We used a machine-learned model to estimate what the named method would give for every value below; these are not calculations or measurements. Some random noise has been added.

The relaxed separation work (lower of the values for leaving the impurity on the film or on the substrate) obtained with ML-r2SCAN for the Ga(010)/polar orthorhombic hafnia-type ZrO2(110) boundary decorated with H at a dose of 6.3e14 cm^-2 (remark: not checked against measurements) is about 0.52 J/m2.
The ML-r2SCAN data give the interfacial work of separation for Ti-ended 211 MAX-type Ti2AlC(0001) coated with Ag(111), with 3.1e14 atoms/cm² of B at the boundary (remark: not checked against measurements) as 2.8 J/m².
The ML-r2SCAN+rVV10 result for the interfacial work of separation of the interface between Pt(111) and Al2SiO5(001) (andalusite structure) containing 1.3e15 Ti atoms per square centimetre (remark: this method failed a lab check: a work of adhesion's change between two substrates) is 1.3 J/m2.
For reference, the ML-r2SCAN impurity-modified work of separation for a layer of Mo(110) on a substrate of polar orthorhombic hafnia-type ZrO2(210) with 7.8e14 atoms/cm² of Cl sandwiched between them (remark: not checked against measurements) is 0.2 J/m².
Based on ML-r2SCAN+rVV10, the work of separation (relaxed separated slabs minus the joined interface, per unit area, with the impurity on its preferred side) for the Pd(111)/SrSnO3(001) (orthorhombic perovskite structure) boundary decorated with 0.86 ML of S (remark: this method failed a lab check: a work of adhesion's change between two substrates) is estimated at about 0.5 J/m2.
According to ML-r2SCAN+rVV10, the relaxed work of separation (cost per unit area of detaching the film, with the impurity on the more favourable face) for Pt(001) in contact with IrO2(100) (rutile structure) across an interface containing Cr at 8.3 atoms per nm² (remark: this method has passed no lab check, and failed one on pairs that react) equals 3.7 J/m².
The ML-r2SCAN functional places the relaxed work of separation (cost per unit area of detaching the film, with the impurity on the more favourable face) for the Ni(111)/β-silicon nitride-type Si3N4(0001) interface with Cl at a dose of 8.0e14 cm^-2 (remark: not checked against measurements) at 0.04 J/m².
